Surrogate-model predictions

Compound  Method  Remark  Result
LaCuOSe(101) grown on ZnO(10-10)  ML-estimated r2SCAN+rVV10  -  work per unit area to separate the interface into two free surfaces 1.05 J/m²
ZrSi2(010) grown on HfH2(112)  ML-estimated r2SCAN+rVV10  -  work per unit area to separate the interface into two free surfaces 2.89 J/m²
LaZn5(0001) grown on VH2(111)  ML-estimated r2SCAN+rVV10  -  work per unit area to separate the interface into two free surfaces 1.99 J/m²
GaSb(100) grown on TmN(100)  ML-estimated r2SCAN+rVV10  -  work per unit area to separate the interface into two free surfaces 0.84 J/m²
Cr3C2(001) grown on MoSi2(110)  ML-estimated r2SCAN+rVV10  -  work per unit area to separate the interface into two free surfaces 4.47 J/m²
PtO2(110) grown on CdTe(100)  ML-estimated r2SCAN+rVV10  -  work per unit area to separate the interface into two free surfaces 1.62 J/m²
YB4(001) grown on CaO2(001)  ML-estimated r2SCAN+rVV10  this method failed a lab check: work of separation  work per unit area to separate the interface into two free surfaces 6.1 J/m²
ThIr5(10-10) grown on Ta2Si(112)  ML-estimated r2SCAN+rVV10  -  work per unit area to separate the interface into two free surfaces 6.22 J/m²
hexagonal Co(10-10) grown on InN(10-10)  ML-estimated r2SCAN+rVV10  this method failed a lab check: work of separation  work per unit area to separate the interface into two free surfaces 2.29 J/m²
Ca(100) grown on BaHfN2(001)  ML-estimated r2SCAN+rVV10  this method failed a lab check: work of separation  work per unit area to separate the interface into two free surfaces 1.17 J/m²
ThGe(100) grown on SnSe(010) (Cmcm)  ML-estimated r2SCAN+rVV10  this method failed a lab check: work of separation  work per unit area to separate the interface into two free surfaces 1.23 J/m²
Ca2Ta2O7(100) grown on Fe2O3(01-12)  ML-estimated r2SCAN+rVV10  -  work per unit area to separate the interface into two free surfaces 1.37 J/m²
Co2MnGe(100) grown on hexagonal NbN(10-12)  ML-estimated r2SCAN+rVV10  -  work per unit area to separate the interface into two free surfaces 4.55 J/m²
PrHg(110) grown on V(110)  ML-estimated r2SCAN+rVV10  -  work per unit area to separate the interface into two free surfaces 2.85 J/m²
Hf5Te4(110) grown on TiO2(100) (P4_2/mnm)  ML-estimated r2SCAN+rVV10  this method failed a lab check: work of separation  work per unit area to separate the interface into two free surfaces 1.05 J/m²
Pt2Si(100) grown on Mo2B(001)  ML-estimated r2SCAN+rVV10  -  work per unit area to separate the interface into two free surfaces 4.43 J/m²
Ti3AlC(100) grown on SrSnO3(010)  ML-estimated r2SCAN+rVV10  this method failed a lab check: work of separation  work per unit area to separate the interface into two free surfaces 3.49 J/m²
Fe(110)/CaO(110) (rock salt structure)  ML-estimated r2SCAN+rVV10  this method failed a lab check: a work of adhesion's change between two substrates  reversible work per unit area to separate the interface into two free surfaces 1.78 J/m²
SrHg(100) grown on Al(110)  ML-estimated r2SCAN+rVV10  -  work per unit area to separate the interface into two free surfaces 1.73 J/m²
Pm-3m HoHg(110) on R-3c Ba3W2O9(01-12)  ML-estimated r2SCAN+rVV10  this method failed a lab check: work of separation  work per unit area to separate the interface into two free surfaces 1.45 J/m²
Ta(110)/Sr-terminated SrVO3(001) (cubic perovskite structure)  ML-estimated r2SCAN+rVV10  this method has passed no lab check, and failed one on pairs that react  reversible work per unit area to separate the interface into two free surfaces 1.82 J/m²
Pnma LaInO3(110) on Cmcm DyCl3(021)  ML-estimated r2SCAN+rVV10  -  work per unit area to separate the interface into two free surfaces 0.79 J/m²
VB2(10-11) grown on FePt(101)  ML-estimated r2SCAN+rVV10  -  work per unit area to separate the interface into two free surfaces 3.49 J/m²
P6/mmm YSi2(10-10) on Fm-3m ThN(100)  ML-estimated r2SCAN+rVV10  -  work per unit area to separate the interface into two free surfaces 1.94 J/m²